formula  space group  case  method  remark  result
CaLa₂TiO₆  #14  (11-3)-oriented surface  ML-DFT-r2SCAN  -  IP 5.65 eV
Th₁₅Ni₂Pd₄  #35  -  ML-DFT-r2SCAN  -  electrical resistivity at 300 K 138 uOhm cm
Tl₃IBr₂  #71  -  ML-r2SCAN+rVV10  -  conduction-band effective mass 0.34 mₑ
BaMg₂Sb₂(0001) with a tetragonal MoO₂(100) overlayer  -  -  ML-r2SCAN+rVV10  this method failed a lab check  work of separation per unit area 0.91 J/m²